# Surrogate-model predictions

Calculations on amorphous Ga81Zr19 oxide with ML-r²SCAN+rVV10 (remark: a learned potential made the glass) yield an E_form of -2.3 eV atom⁻¹. Calculations on amorphous Zn51W30Si11Sn8 oxide with ML-r²SCAN+rVV10 (remark: a learned potential made the glass) yield an E_form of -2.0 eV atom⁻¹. Calculations on Ge21Ga24Se55 glass with ML-r²SCAN+rVV10 (remark: a learned potential made the glass) yield an E_form of -0.4 eV atom⁻¹. With ML-DFT (r2SCAN), we obtain for amorphous Co39Zr37B17Nb7 (remark: a learned potential made the glass) an E_form of -0.2 eV atom⁻¹. Calculations on Sb17Te59Se24 glass with ML-r²SCAN+rVV10 (remark: a learned potential made the glass) yield an E_form of 0.0 eV atom⁻¹. With ML-DFT (r2SCAN), we obtain for Ni42Al25Ge22Si11 glass (remark: a learned potential made the glass) an E_form of -0.3 eV atom⁻¹. With ML-r²SCAN+rVV10, we obtain for 74.9ZnO-7In2O3-11.8GeO2-6.4MgO glass (mol%) (remark: a learned potential made the glass) an E_form of -1.7 eV atom⁻¹. Calculations on amorphous H56Al34N10 at 2.381 g/cm³ with ML-r²SCAN+rVV10 (remark: a learned potential made the glass) yield an E_form of -0.2 eV atom⁻¹. Calculations on Si45C55 glass (3.355 g/cm3) with ML-r²SCAN+rVV10 (remark: a learned potential made the glass) yield an E_form of 0.2 eV atom⁻¹. Calculations on 67SiO2-33WO3 glass (mol%) with ML-r²SCAN+rVV10 (remark: a learned potential made the glass) yield an E_form of -2.6 eV atom⁻¹. Calculations on Ge12As21Se67 glass with ML-r²SCAN+rVV10 (remark: a learned potential made the glass) yield an E_form of -0.1 eV atom⁻¹. Calculations on amorphous Fe42Ni38B15Al5 with ML-DFT (r2SCAN) (remark: a learned potential made the glass) yield an E_form of 0.0 eV atom⁻¹. With ML-DFT (r2SCAN), we obtain for Co52W17B18P13 glass (remark: a learned potential made the glass) an E_form of 0.0 eV atom⁻¹. Calculations on 54HfO2-46TiO2 glass (mol%) with ML-r²SCAN+rVV10 (remark: a learned potential made the glass) yield an E_form of -3.5 eV atom⁻¹. With ML-r²SCAN+rVV10, we obtain for amorphous Hf62B24Ti14 oxynitride with 6% N (remark: a learned potential made the glass) an E_form of -3.3 eV atom⁻¹. Calculations on Si36B46C18 glass (2.855 g/cm3) with ML-r²SCAN+rVV10 (remark: a learned potential made the glass) yield an E_form of 0.3 eV atom⁻¹. With ML-r²SCAN+rVV10, we obtain for 53.8In2O3-30.8SiO2-15.4SnO2 glass (mol%) (remark: a learned potential made the glass) an E_form of -2.0 eV atom⁻¹. With ML-r²SCAN+rVV10, we obtain for Mg67N33 glass (2.482 g/cm3) (remark: a learned potential made the glass) an E_form of -0.5 eV atom⁻¹. With ML-r²SCAN+rVV10, we obtain for Ag13Si21Se66 glass (remark: a learned potential made the glass) an E_form of -0.2 eV atom⁻¹. Calculations on 79.4Y2O3-7.5Ta2O5-13.1HfO2 glass (mol%) with ML-r²SCAN+rVV10 (remark: a learned potential made the glass) yield an E_form of -3.8 eV atom⁻¹. With ML-r²SCAN+rVV10, we obtain for La0.6Hf0.4O1.434N0.177 glass (remark: a learned potential made the glass) an E_form of -3.5 eV atom⁻¹. Calculations on Ge18Se72Te10 glass with ML-r²SCAN+rVV10 (remark: a learned potential made the glass) yield an E_form of -0.1 eV atom⁻¹. With ML-DFT (r2SCAN), we obtain for Zr28Ni30P24B18 glass (remark: a learned potential made the glass) an E_form of -0.7 eV atom⁻¹. Calculations on 81SiO2-17.3B2O3-1.8La2O3 glass (mol%) with ML-r²SCAN+rVV10 (remark: a learned potential made the glass) yield an E_form of -2.9 eV atom⁻¹.